# Predictions of a model fitted to DFT for known or invented materials

Task: estimate the ML-r²SCAN result for amorphous Ta39Sc37La16As8 oxide (remark: a learned potential made the glass).
Answer: per-atom formation energy -3.20 eV atom⁻¹

Q: What does ML-r²SCAN with HSE06 band edges give for the point defect Al_Mg in K3Mg2F7 [I4/mmm] (defect formation energy minimized over growth conditions) (remark: further charges may be stable)?
A: The formation energy (E_F = E_g/2) is -1.56 eV.

Q: What does ML-r²SCAN give for BaCa2LaNi [P4/mmm]?
A: The plasma energy is 2.45 eV.

Task: estimate the ML-r²SCAN+rVV10 result for the point defect V_Se^0 in BaLaAgSe3 [Cmcm] (in the selenium-rich limit).
Answer: E_form 3.17 eV

Task: estimate the ML-r²SCAN+rVV10 result for ZnIn2Te2Se2 [P1] (absolute temperature 300 K).
Answer: lattice thermal conductivity without isotope scattering 4.5 W/m-K

Q: What does ML-r²SCAN give for V3Te4 [C2/m] (remark: without LO-TO splitting)?
A: The ω_max(Γ) is 241 cm-1.

Q: What does ML-r²SCAN with HSE06's shift give for 76.2ZrO2–19Ta2O5–4.8HfO2 glass (mol%) (remark: a learned potential made the glass; this method failed a lab check)?
A: The predicted Tauc optical gap is 4.86 eV.

Task: estimate the ML-r²SCAN+D3 result for amorphous Ge9Te91 (remark: a learned potential made the glass).
Answer: predicted E_g (without band tails) 0.87 eV